Rough figures, taken from calculations and perturbed at random.

For a system consisting of Ta migration by the interstitial mechanism in GaAs (F-43m, zinc-blende, charge +2, unpaired electrons: 3) (remark: If the spin changes on the way, to 1 unpaired electrons, the barrier in r2SCAN could be as low as 1.73 eV), the approximate DFT (r2SCAN) 3D migration barrier is about 1.9 eV.
Approximate r2SCAN+rVV10 puts the ideal work of separation for the RhTe(10-10) [P6<sub>3</sub>/mmc]/CdTe(110) [F-43m] interface (remark: this method failed a lab check: work of separation) at 0.60 J m-2.
According to approximate r2SCAN+rVV10, the ideal work of separation for the Au(111) [Fm-3m]/Ti(0001) [P6<sub>3</sub>/mmc] interface equals 4.63 J m-2.
Based on approximate hybrid DFT (HSE06), the partitioning energy (bulk In<sub>0.25</sub>Ga<sub>0.75</sub>N minus bulk GaN) for Se_N at the In<sub>0.25</sub>Ga<sub>0.75</sub>N/GaN(0001) interface (2.85×10¹⁴ per cm²) is estimated at about -0.36 eV.
In approximate hybrid DFT (HSE06), the binding energy of the complex for neutral pair from neutral constituents (energy cost of separating the pair) associated with the F<sub>O</sub>–Mg<sub>Zr</sub> complex in monoclinic ZrO<sub>2</sub> (P2<sub>1</sub>/c) is 4.10 eV.
For the Si–vacancy pair moving on the La sublattice in La<sub>2</sub>O<sub>3</sub> (lanthanum oxide) (P-3m1, hexagonal, charge state -2) (remark: The lowest form's or the saddle's largest moves, in the smaller cell and then in HSE06, add up to over 0.8 Å, so HSE06's value is less sure), the 2D migration barrier in the (0 0 1) plane expected from approximate hybrid DFT (HSE06) is 2.08 eV.
Modelling the Hf<sub>Ga</sub>–V<sub>O</sub> complex in beta-Ga<sub>2</sub>O<sub>3</sub> (C2/m) with approximate hybrid DFT (HSE06), one finds that the binding energy of the complex for neutral pair from neutral constituents (energy cost of separating the pair) is about -0.7 eV.
The approximate DFT (r2SCAN) data give the ε(1+/0) − E<sub>v</sub> for the C<sub>Si</sub>–V<sub>N</sub> complex in beta-Si<sub>3</sub>N<sub>4</sub> (remark: C_Si–v_N can rearrange into a lower defect) as 2.39 eV.
The approximate hybrid DFT (HSE06) prediction for the electron barrier from Ge into Si<sub>0.5</sub>Ge<sub>0.5</sub> of the Si<sub>0.5</sub>Ge<sub>0.5</sub>/Ge(001) interface (remark: the alloy is an ordered stand-in) is about -0.27 eV.
Property: ε(1+/0) − E<sub>v</sub>; system: the P<sub>Si</sub>–Si<sub>Hf</sub> complex in zircon-type HfSiO<sub>4</sub>; approximate hybrid DFT (HSE06) value: 4.93 eV.
Within approximate r2SCAN+rVV10, the ideal work of separation for Cmcm Pd3Te2(010) on P6422 TaSi2(10-10) comes to 3.24 J m-2.
For the Cl–vacancy pair moving on the O sublattice in La<sub>2</sub>O<sub>3</sub> (lanthanum oxide) (P-3m1, hexagonal, charge state +1) (remark: If the spin changes on the way, to 2 unpaired electrons, the barrier in r2SCAN could be as low as 2.40 eV; If the spin changes on the way, to 2 unpaired electrons, the barrier in HSE06 could be as low as 2.57 eV), approximate DFT (r2SCAN) gives the highest solute-jump saddle-point energy E<sub>sp</sub> as about 1.95 eV.
The table lists the approximate DFT (r2SCAN) segregation energy E<sub>seg</sub> from the GaN interior for Sn substituting for Ga or In at the In<sub>0.25</sub>Ga<sub>0.75</sub>N/GaN(0001) interface (0.95×10¹⁴ per cm²) as about -0.37 eV.
For the Bi<sub>Si</sub>–Cl<sub>i</sub> complex in Si (remark: Bi_Si–Cl_i(+2) is lower with its parts further apart), the metastable ε(2+/1+) − E<sub>v</sub> at the approximate hybrid DFT (HSE06) level of theory is 1.17 eV.
We consider B interstitial migration in SnO<sub>2</sub> (tin oxide) (P4<sub>2</sub>/mnm, rutile, charge state +3), for which the approximate DFT (r2SCAN) activation barrier for 3D migration (upper bound) is 2.5 eV.
What does approximate hybrid DFT (HSE06) give for the metastable E<sub>c</sub> − ε(1+/0) of the F<sub>O</sub>–F<sub>O</sub> complex in α-Al<sub>2</sub>O<sub>3</sub>? about 1.63 eV.
